Estimates for ideal, clean interfaces

hafnium oxide (110) [Fm-3m] grown on potassium sulfide (110) [Fm-3m]
functional: ML-predicted r2SCAN+rVV10
interface separation energy: 1.4 J/m²

nickel(100) [Fm-3m] grown on tungsten(111) [Im-3m]
functional: ML-predicted r2SCAN+rVV10
interface separation energy: 4.7 J/m²

Pnma SrSnO3(001) on Fd-3m Mg2GeO4(110)
functional: ML-predicted r2SCAN+rVV10
interface separation energy: 3.1 J/m²

P-3m1 CaZn2P2(10-11) on Cmc21 Cs2S3(010)
functional: ML-predicted r2SCAN+rVV10
interface separation energy: 0.4 J/m²